Estimates from a network trained on simulations (not simulated directly).

## Ca₁₄Sn₃TeS₁₆ in C2
ML-r²SCAN results
formation energy: -2.03 eV per atom

## La₃AlP in C2/m
ML-r²SCAN+rVV10 results
formation energy: -0.86 eV per atom

## KNaSr₃Ir₈Sb₈ in Cmmm
ML-r²SCAN+rVV10 results
formation energy: -0.50 eV per atom

## Ga2Sn2O5 in C2/m
ML-r²SCAN+rVV10 results
formation energy: -1.71 eV per atom

## KFeSeO in C2
ML-r²SCAN+rVV10 results
formation energy: -1.31 eV per atom

## La4Mg3GaSn4Rh8 in I4mm
ML-r²SCAN results
formation energy: -0.76 eV per atom

## BaMg₂Se₃ in Cmcm
ML-r²SCAN+rVV10 results
formation energy: -1.73 eV per atom

## EuSe in Fm3̄m
ML-r²SCAN+rVV10 results
formation energy: -2.32 eV per atom

## Ca2MnNbO6 in P1
ML-r²SCAN results
formation energy: -2.95 eV per atom

## Ca₂TbB₁₂Ru₁₂ in Cc
ML-r²SCAN+rVV10 results
formation energy: -0.44 eV per atom

## Ca4LaAsTe4 in I4/m
ML-HSE06+D3 results
formation energy: -1.84 eV per atom

## Ta2WCrC3 in Cm
ML-r²SCAN+rVV10 results
formation energy: -0.39 eV per atom